Estimated by a model fitted to DFT

baddeleyite-type HfO2, Mo on the Hf sublattice directly beside the Sr_Hf substitutional defect
functional: ML-HSE06
remark: shallow levels aren't counted
ε(-2/-3) measured down from the conduction band edge: 0.61 eV

tetragonal ZrO2, N in interstitial configuration in charge state -1
functional: estimated HSE06
migration barrier: 1.23 eV

quartz-type GeO2, phosphorus at an oxygen site beside a Mg_Ge substitution
functional: estimated HSE06
energy gain upon Mg_Ge(0) + P_O(+3) → Mg_Ge–P_O(+3): 6.77 eV

zinc-blende InP (F-43m), O substituting for P in the first coordination shell of As on the In sublattice
functional: ML-predicted HSE06
binding energy (positive if they attract) (between neutral defects): 1.18 eV

wurtzite ZnO, extra, interstitial Mn atom beside an Al_Zn substitution
functional: ML-estimated HSE06
binding energy at E_F = the valence band's top: -1.67 eV

SiGe, ordered as zinc blende (the real alloy is random), Se on Ge's site next to a vacancy of Ge
functional: ML-HSE06
charge-conserving binding energy for Se_Ge(+1) + v_Ge(-2) → Se_Ge–v_Ge(-1): 1.85 eV

α-quartz SiO2, B in place of one Si atom paired with Fe at a Si site
functional: ML-HSE06
binding energy of the +1 complex: 0.73 eV

SiC, 0 state of the In_C-V_C pair, 4H
functional: surrogate r2SCAN
energy barrier for diffusion (excluding formation): 6.25 eV

wurtzite AlN (P63mc), nearest-neighbour configuration of a single S atom replacing N and Sn substituting for Al
functional: surrogate HSE06
binding energy (positive if they attract) (Fermi level at the valence band's top): -0.8 eV

α-Al2O3, Li-on-Al substitution adjacent to P occupying one Al site
functional: ML-estimated HSE06
remark: shallow levels aren't counted
thermodynamic charge transition level (+1/0) from the valence band: 0.78 eV

bixbyite In2O3, Ca on In's site next to a vacancy of In
functional: ML-estimated HSE06
binding energy (positive if they attract) (Ca_In(-1) + v_In(-3) → Ca_In–v_In(-4)): -0.97 eV

Ge, Ag interstitial with charge +2, diamond-cubic
functional: ML-r2SCAN
rate-limiting migration barrier: 0.35 eV